ML estimates for materials that may not exist:

ML-r2SCAN+rVV10 with HSE06 band edges run on W(100) [Im-3m]/ScAl3C3(10-10) [P63/mmc] (remark: this method failed a lab check) finished: n-type SBH = 0.26 eV